Machine-learning estimates for real and hypothetical materials (not simulated directly):

We ran ML-HSE06 with spin–orbit coupling on the Hg0.3125Cd0.4375Mg0.25S–Al0.8125Ga0.1875As0.625P0.375 heterointerface on a (001) GaP substrate (remark: this method failed a lab check) and found that its valence band offset of the first layer with respect to the second layer is -0.8 eV.
When GaAs0.125P0.625Sb0.25/AlAs0.375P0.625 on InP(001) is calculated with ML-HSE06 with spin–orbit coupling (remark: this method failed a lab check), the valence band offset of the first layer with respect to the second layer is 0.8 eV.
We ran ML-HSE06 with spin–orbit coupling on the GaAsP (P content 81.25%)–ZnSeTe (Te content 37.5%) heterointerface on a (001) GaAs substrate (remark: this method failed a lab check) and found that its valence band offset of the first layer with respect to the second layer is 0.0 eV.
When the InGaP (In content 12.5%)–Al0.8125Ga0.1875As0.25P0.75 heterointerface on a (110) AlAs0.45P0.55 substrate is calculated with ML-HSE06 with spin–orbit coupling (remark: this method failed a lab check), the valence band offset of the first layer with respect to the second layer is 0.4 eV.
When the GaAsSb (Sb content 12.5%)–Zn0.375Cd0.25Mg0.375Se0.9375Te0.0625 heterointerface on a (110) InP substrate is calculated with ML-HSE06 with spin–orbit coupling (remark: this method failed a lab check), the valence band offset of the first layer with respect to the second layer is 1.3 eV.
When the GaAsP (P content 68.75%)–InAsP (P content 50%) heterointerface on a (110) GaAs substrate is calculated with ML-HSE06 with spin–orbit coupling (remark: this method failed a lab check), the valence band offset of the first layer with respect to the second layer is -0.4 eV.
We ran ML-HSE06 with spin–orbit coupling on the InGaAs (In content 37.5%)–ZnCdSe (Zn content 75%) heterointerface on a (110) Ge substrate (remark: this method failed a lab check) and found that its valence band offset of the first layer with respect to the second layer is 1.0 eV.
We ran ML-HSE06 with spin–orbit coupling on Zn0.4375Cd0.5625Se/Cd0.6875Mg0.3125S0.625Se0.375 on Ge(110) (remark: this method failed a lab check) and found that its valence band offset of the first layer with respect to the second layer is 0.6 eV.